formula & symmetry & system & method & remark & transition level ε(0/1-) measured from the VBM [eV] \\
\hline
strontium difluoride & No. 62 & Li substituting for Sr & ML-hybrid DFT (HSE06) & further charges may be stable & 1.2 \\
Ba2ScNpS6 & P21/c & K on Ba's site & ML-r²SCAN+rVV10 with HSE06 band edges & further charges may be stable & 0.3 \\
GaIrS (gallium iridium sulfide) & No. 198 & P substituting for S & ML-r²SCAN with HSE06 band edges & further charges may be stable & 0.0 \\
C₁₃H₁₆N₄O₃ & No. 64 & H monovacancy & ML-hybrid DFT (HSE06) & further charges may be stable & 2.3 \\
Sb₂S₆O₂₁ & No. 2 & N substituting for Sb & ML-r²SCAN+rVV10 with HSE06 band edges & further charges may be stable & 2.3 \\
Ba₂Ga₆O₁₁ (barium gallium oxide) & No. 58 & C substituting for O & ML-hybrid DFT (HSE06) & further charges may be stable & 2.8 \\
ZnWN₂ (zinc tungsten nitride) & No. 194 & Nb substituting for W & ML-r²SCAN with HSE06 band edges & further charges may be stable & 0.0 \\
NaLaGa₄S₈ (sodium lanthanum gallium sulfide) & No. 70 & N substituting for S & ML-hybrid DFT (HSE06) & further charges may be stable & 0.9 \\
Sm₂SnS₅ (samarium tin sulfide) & No. 55 & Sn monovacancy & ML-hybrid DFT (HSE06) & further charges may be stable; 4f levels left out & 0.5 \\
Cu2CdGeS4 & I-42m & Al on Ge's site & ML-hybrid DFT (HSE06) & further charges may be stable & 0.1 \\
Ag3AsSe4 & Pmn21 & Sb on Se's site & ML-hybrid DFT (HSE06) & further charges may be stable & 0.5 \\
Cs₂NbIn₂BiO₉ & No. 15 & Mo substituting for Nb & ML-hybrid DFT (HSE06) & further charges may be stable & 2.8 \\
strontium thioaluminate & No. 66 & S-on-Al antisite & ML-r²SCAN+rVV10 with HSE06 band edges & further charges may be stable & 1.9 \\
La₃BiSe₆ (lanthanum bismuth selenide) & No. 58 & La monovacancy & ML-hybrid DFT (HSE06) & further charges may be stable & 0.2 \\
ordered Mg₀.₅Cd₀.₅Te₀.₅Se₀.₅ & No. 160 & N substituting for Te & ML-hybrid DFT (HSE06) & further charges may be stable & 0.1 \\
dysprosium sesquioxide & No. 12 & N substituting for O & ML-hybrid DFT (HSE06) & further charges may be stable; 4f levels left out & 2.0 \\